A fitted model's guesses for real and hypothetical materials.

tetragonal Ag2WSe4 (No. 97)
functional: ML-r²SCAN
high-frequency dielectric constant ε_∞: 7.74

rhombohedral CaFe2O(LuO3)2 (No. 155)
functional: ML-r²SCAN+U and HSE06
high-frequency dielectric constant ε_∞: 3.76

hexagonal Ca5Si2Mo4O20 (No. 176)
functional: ML-r²SCAN and HSE06
high-frequency dielectric constant ε_∞: 3.73

Sn7ZrO16 (I-4m2)
functional: ML-r²SCAN
high-frequency dielectric constant ε_∞: 4.10

MnV2TeO7 (P-1)
functional: ML-r²SCAN+U and HSE06
high-frequency dielectric constant ε_∞: 4.37

hexagonal Ba4OBr6 (No. 186)
functional: ML-HSE06
high-frequency dielectric constant ε_∞: 3.25

cubic Mg3BeTe4 (No. 215)
functional: ML-r²SCAN
high-frequency dielectric constant ε_∞: 5.43

triclinic TlCu(PO3)3 (No. 2)
functional: ML-r²SCAN and HSE06
high-frequency dielectric constant ε_∞: 2.72

cubic Ge2SiO4 (No. 227)
functional: ML-r²SCAN
electronic part of the relative permittivity at the r²SCAN level: 4.30

Cs2KTeOF5 (I4mm)
functional: ML-r²SCAN
electronic part of the relative permittivity at the r²SCAN level: 2.32

monoclinic CoAgS4N2O16 (No. 10)
functional: ML-HSE06
high-frequency dielectric constant ε_∞: 2.72

rhombohedral CaCdFeTaO6 (No. 146)
functional: ML-r²SCAN+U+rVV10 and HSE06
high-frequency dielectric constant ε_∞: 4.68

tetragonal AgZn2GaTe4 (No. 121)
functional: ML-HSE06
high-frequency dielectric constant ε_∞: 8.0

monoclinic Rb2WCl6 (No. 12)
functional: ML-r²SCAN+U+rVV10 and HSE06
high-frequency dielectric constant ε_∞: 3.13

rhombohedral ordered Na0.4Li0.6SmO2 (No. 148)
functional: ML-HSE06
high-frequency dielectric constant ε_∞: 3.52

DySbO3 (Pnma)
functional: ML-r²SCANh
high-frequency dielectric constant ε_∞: 4.73

orthorhombic Ba3BP3O12 (No. 73)
functional: ML-r²SCAN
high-frequency dielectric constant ε_∞: 2.71

GaAs3O9 (Cc)
functional: ML-r²SCAN
high-frequency dielectric constant ε_∞: 3.09

cubic K3VO4 (No. 198)
functional: ML-r²SCAN and HSE06
high-frequency dielectric constant ε_∞: 2.52

La2Pu4NiPdF27 (P213)
functional: ML-r²SCAN+U and HSE06
high-frequency dielectric constant ε_∞: 2.41

Cs6RbNaPb8 (Pa-3)
functional: ML-r²SCAN
electronic part of the relative permittivity at the r²SCAN level: 7.99

MgGa4Se7 (C2)
functional: ML-HSEsol
high-frequency dielectric constant ε_∞: 6.15

orthorhombic Ta6Ir2Pt5Sn7 (No. 26)
functional: ML-r²SCAN
electronic part of the relative permittivity at the r²SCAN level: 17.7

triclinic Al32O47 (No. 1)
functional: ML-r²SCAN
high-frequency dielectric constant ε_∞: 3.03